Neural-network predictions for known or invented materials

* Te2Au3I (C2): ML-r2SCAN+rVV10 F_vib(50 K) 13.7 meV per atom
* C₄H₃IClN₃ (C2/c, monoclinic): ML-r2SCAN+SOC r2SCAN Eg w/ SOC 3.02 eV